Estimated by a model fitted to DFT

compound & method & work of interfacial separation [J/m²] \\
\hline
P63/mmc InSe(0001) on P3121 Te(10-10) & ML-r²SCAN+rVV10 & 0.24 \\